Surrogate-model predictions

1. 2H-aluminum nitride, magnesium atom occupying an aluminum lattice site complexed with cobalt in an interstitial position (Mg_Al–Coᵢ): estimated HSE06 hybrid DFT binding energy (positive if they attract) (Fermi level at the conduction band's bottom) -0.01 eV
2. α-gallium nitride, carbon atom occupying a nitrogen lattice site complexed with carbon in an interstitial position (C_N–Cᵢ): ML-predicted HSE06 hybrid DFT binding energy (positive if they attract) (C_N(-1) + C_i(0) → C_N–C_i(-1)) 0.84 eV
3. 4H-SiC [P63mc], Sb on Si's site next to Ti on Si's site: surrogate HSE06 hybrid DFT binding energy (positive if they attract) (Sb_Si(+1) + Ti_Si(0) → Sb_Si–Ti_Si(+1)) 0 eV
4. tungstenite (tungsten disulfide) [P6₃/mmc], selenium atom occupying a sulfur lattice site complexed with fluorine in an interstitial position (Se_S–Fᵢ): surrogate HSE06 hybrid DFT binding energy (positive if they attract) (Se_S(0) + F_i(-1) → Se_S–F_i(-1)) -0.06 eV
5. zinc telluride (ZnTe) [F-43m], chlorine atom occupying a tellurium lattice site complexed with an indium atom occupying a zinc lattice site (Cl_Te–In_Zn): estimated HSE06 hybrid DFT binding energy (positive if they attract) (Cl_Te(+1) + In_Zn(+1) → Cl_Te–In_Zn(+2)) -0.16 eV
6. disilicon dinitride oxide (Si₂N₂O) [Cmc2₁], sodium atom occupying a silicon lattice site complexed with an antimony atom occupying a silicon lattice site (Na_Si–Sb_Si): surrogate HSE06 hybrid DFT binding energy (positive if they attract) (Na_Si(-3) + Sb_Si(+1) → Na_Si–Sb_Si(-2)) 2.26 eV
7. rutile tin dioxide [P4₂/mnm], lithium atom occupying a tin lattice site complexed with a niobium atom occupying a tin lattice site (Li_Sn–Nb_Sn): ML-HSE06 hybrid DFT binding energy (positive if they attract) (Li_Sn(-2) + Nb_Sn(+1) → Li_Sn–Nb_Sn(-1)) 1.68 eV
8. cubic scandium oxide [Ia-3], silicon atom occupying a scandium lattice site complexed with copper in an interstitial position (Si_Sc–Cuᵢ): surrogate HSE06 hybrid DFT binding energy (positive if they attract) (Si_Sc(+1) + Cu_i(+2) → Si_Sc–Cu_i(+3)) 0.26 eV
9. β-gallium oxide [C2/m], nitrogen atom occupying an oxygen lattice site complexed with vanadium in an interstitial position: ML-HSE06 hybrid DFT binding energy (positive if they attract) (N_O(0) + vanadium_i(+2) → N_O–vanadium_i(+2)) 1.43 eV
10. anatase TiO2 [I41/amd], Ag on Ti's site next to interstitial Mn: ML-HSE06 hybrid DFT binding energy (positive if they attract) (Ag_Ti(-1) + Mn_i(+5) → Ag_Ti–Mn_i(+4)) 1.89 eV
11. antiferrodistortive strontium titanate, iron atom occupying a titanium lattice site complexed with a manganese atom occupying a strontium lattice site (Fe_Ti–Mn_Sr): ML-predicted HSE06 hybrid DFT binding energy (positive if they attract) (Fe_Ti(-2) + Mn_Sr(-1) → Fe_Ti–Mn_Sr(-3)) 0 eV
12. zinc-blende SiGe, zinc atom occupying a silicon lattice site complexed with a zinc atom occupying a silicon lattice site (Zn_Si–Zn_Si), compositionally ordered alloy: estimated HSE06 hybrid DFT binding energy (positive if they attract) (Zn_Si(-1) + Zn_Si(0) → Zn_Si–Zn_Si(-1)) 0.24 eV
13. theta-alumina, germanium atom occupying an aluminum lattice site complexed with potassium in an interstitial position (Ge_Al–Kᵢ): ML-estimated HSE06 hybrid DFT binding energy (positive if they attract) (Ge_Al(+1) + K_i(+1) → Ge_Al–K_i(+2)) -0.49 eV
14. cubic yttrium oxide, yttrium vacancy defect complexed with carbon in an interstitial position (Vac_Y–Cᵢ): ML-HSE06 hybrid DFT binding energy (positive if they attract) (v_Y(-3) + C_i(0) → v_Y–C_i(-3)) 1.4 eV
15. zinc-blende gallium phosphide, chlorine atom occupying a phosphorus lattice site complexed with a zinc atom occupying a gallium lattice site (Cl_P–Zn_Ga): surrogate HSE06 hybrid DFT binding energy (positive if they attract) (between neutral defects) 2.4 eV
16. α-quartz silica [P3₂21], iodine atom occupying an oxygen lattice site complexed with a sodium atom occupying a silicon lattice site (I_O–Na_Si): estimated HSE06 hybrid DFT binding energy (positive if they attract) (I_O(+1) + Na_Si(+1) → I_O–Na_Si(+2)) 5.32 eV